Estimates for ideal, clean interfaces

Zn(0001) on top of CdBr2(0001) [4H polytype] | surrogate r2SCAN+rVV10 (remark: this method failed a lab check: work of separation) | W_sep: 0.28 J m⁻²
CaI2(0001) on top of Rb2Se3(110) | surrogate r2SCAN+rVV10 | W_sep: 0.15 J m⁻²
LaGaO3(001) on top of Sr2B2O5(001) | surrogate r2SCAN+rVV10 | W_sep: 1.29 J m⁻²
Hf2Si(101) on top of CaCl2(100) | surrogate r2SCAN+rVV10 (remark: this method failed a lab check: work of separation) | W_sep: 0.83 J m⁻²